Neural-network predictions (not simulated directly)

Task: estimate the ML-r2SCAN+rVV10 with HSE06 band edges result for Au(111) on Nb2O5(111).
Answer: electron barrier 0.96 eV

Q: What does ML-r2SCAN with HSE06 band edges give for Si on Sc's site in BaCuScS3 in Cmcm (in the growth that favours it most) (remark: further charges may be stable)?
A: The formation energy with Fermi level in mid gap is 1.18 eV.

Task: estimate the ML-r²SCAN result for Sc7SeN2 in P-1.
Answer: plasma frequency 1.67 eV

Q: What does ML-r2SCAN+U and HSE06 give for CuO6V2 in P-1?
A: The electronic permittivity is 4.41.